Surrogate-model predictions

estimated r2SCAN+rVV10 gives Pt(100) [Fm$\bar{3}$m] on a Co(111) [Fm$\bar{3}$m] substrate a separation work of 4.7 J m⁻². estimated r2SCAN+rVV10 gives In(101) [I4/mmm] on a Mg(0001) [P6$_3$/mmc] substrate a separation work of 1.13 J m⁻². estimated r2SCAN+rVV10 gives the Si$_3$N$_4$(10$\bar{1}$0) (β-silicon nitride type)–AgMg(110) interface (remark: this method failed its lab check) an ideal work of separation (W$_{sep}$) of 1.7 J m⁻². estimated r2SCAN+rVV10 gives Pm-3m Sc3InN(110) on C2/m BaBiO3(010) (remark: this method failed a lab check: work of separation) a separation work of 4.26 J m⁻². estimated r2SCAN+rVV10 gives LiGa(110) [Fd$\bar{3}$m] on a Tm(0001) [P6$_3$/mmc] substrate a separation work of 2.17 J m⁻². estimated r2SCAN+rVV10 gives Pt(111) [Fm$\bar{3}$m] on a Ca$_3$BN$_3$(110) [P4/mmm] substrate (remark: this method failed a lab check: work of separation) a separation work of 2.02 J m⁻². estimated r2SCAN+rVV10 gives ErMg(100) [Pm$\bar{3}$m] on a Fe$_4$N(100) [Pm$\bar{3}$m] substrate a separation work of 3.2 J m⁻². estimated r2SCAN+rVV10 predicts that Th(100) [Fm$\bar{3}$m] on a KLaO$_2$(10$\bar{1}$4) [R$\bar{3}$m] substrate (remark: this method failed a lab check: work of separation) has a separation work of 0.76 J m⁻². estimated r2SCAN+rVV10 gives HoTl(111) [Pm$\bar{3}$m] on a CaGe$_2$O$_5$(010) [P$\bar{1}$] substrate (remark: this method failed a lab check: work of separation) a separation work of 2.27 J m⁻². estimated r2SCAN+rVV10 predicts that Zr$_5$Si$_3$(10$\bar{1}$0) [P6$_3$/mcm] on a LaSn$_3$(110) [Pm$\bar{3}$m] substrate has a separation work of 2.56 J m⁻². estimated r2SCAN+rVV10 gives Pd(110) [Fm$\bar{3}$m] on a LaInO$_3$(100) [Pnma] substrate (remark: this method failed a lab check: work of separation) a separation work of 1.62 J m⁻². estimated r2SCAN+rVV10 predicts that CuS(0001) [P6$_3$/mmc] on a RhSi(111) [P2$_1$3] substrate has a separation work of 2.44 J m⁻².